Estimates for ideal, clean interfaces

surrogate r²SCAN+rVV10 gives Ir (001) deposited on rutile-type GeO₂ (101) (remark: this method failed a lab check: a work of adhesion's change between two substrates) a work of separation of 2.07 J/m^2.